Estimates for ideal, clean interfaces

According to ML-r2SCAN+rVV10, P6/mmm AlB2(10-11) on P63/mmc Nd(0001) has a W_sep of 2.8 J m⁻².
At the ML-r2SCAN+rVV10 level, R-3m RbErO2(0001) on F-43m AlSb(111)A shows a W_sep of 0.3 J m⁻².
According to ML-r2SCAN+rVV10, P213 CoSi(100) on P63/mmc Er(0001) has a W_sep of 3.8 J m⁻².
According to ML-r2SCAN+rVV10, Im-3m Ta(110) on I41/a SrZnF4(112) (remark: this method failed a lab check: work of separation) has a W_sep of 1.4 J m⁻².
According to ML-r2SCAN+rVV10, I4/mmm Pt2Si(101) on R32 Ni3S2(10-11) has a W_sep of 1.7 J m⁻².
At the ML-r2SCAN+rVV10 level, I4/mcm Nb5Ge3(110) on R-3m Pt2Te3(0001) shows a W_sep of 1.9 J m⁻².
According to ML-r2SCAN+rVV10, R-3m Pt2Te3(0001) on P63/mmc Hf3Al3C5(0001) has a W_sep of 1.6 J m⁻².
According to ML-r2SCAN+rVV10, Pm-3n Mo3Si(100) on Pnma Sr2Si(100) (remark: this method failed a lab check: work of separation) has a W_sep of 1.9 J m⁻².
At the ML-r2SCAN+rVV10 level, P4/mmm CuAu(101) on P63/mmc Ru(10-10) shows a W_sep of 3.7 J m⁻².
At the ML-r2SCAN+rVV10 level, P63/mmc Ru2B3(10-12) on P6/mmm BaAg5(10-10) shows a W_sep of 2.3 J m⁻².
According to ML-r2SCAN+rVV10, P4/nmm AgLaOS(001) on I-42d ZnSnAs2(110) has a W_sep of 1.1 J m⁻².
According to ML-r2SCAN+rVV10, I4/mcm W5Si3(101) on P3121 AlPO4(10-10) (remark: this method failed a lab check: work of separation) has a W_sep of 1 J m⁻².
At the ML-r2SCAN+rVV10 level, P6/mmm YGa2(0001) on Fm-3m Al(100) shows a W_sep of 2.4 J m⁻².
At the ML-r2SCAN+rVV10 level, P6/mmm YB2(10-10) on P-3m1 HfSe2(0001) (remark: this method failed a lab check: work of separation) shows a W_sep of 1.7 J m⁻².
According to ML-r2SCAN+rVV10, P-31c Ti3O(0001) on F-43m CdSe(111)A (remark: this method failed a lab check: work of separation) has a W_sep of 2.5 J m⁻².
According to ML-r2SCAN+rVV10, a film of Pt3Sn(111) on TaC(110) (rock salt structure) (remark: this method has passed no lab check, and failed one on pairs that react) has a W_sep of 4.1 J m⁻².
According to ML-r2SCAN+rVV10, Pm-3m ScRh3(110) on P63mc MoN(10-10) has a W_sep of 3.7 J m⁻².
According to ML-r2SCAN+rVV10, a film of Tl(0001) on Li2O(111) (antifluorite structure) (remark: this method failed a lab check: a work of adhesion's change between two substrates) has a W_sep of 0.4 J m⁻².
According to ML-r2SCAN+rVV10, Fm-3m Rh2P(100) on R-3m PdCoO2(0001) has a W_sep of 4.4 J m⁻².
According to ML-r2SCAN+rVV10, Pnma ZrGe(001) on Fm-3m Au(111) has a W_sep of 2.3 J m⁻².
At the ML-r2SCAN+rVV10 level, Pm-3m YB6(110) on P21/m TaSe3(001) shows a W_sep of 1.1 J m⁻².
At the ML-r2SCAN+rVV10 level, P6/mmm SrPd5(10-10) on P42/mnm CrO2(101) shows a W_sep of 2.2 J m⁻².
According to ML-r2SCAN+rVV10, Pm-3m PbTiO3(100) on P-3m1 Nd2O3(0001) has a W_sep of 1.6 J m⁻².
According to ML-r2SCAN+rVV10, P63/mmc NiSb(10-10) on P63/mmc Zr(0001) has a W_sep of 3 J m⁻².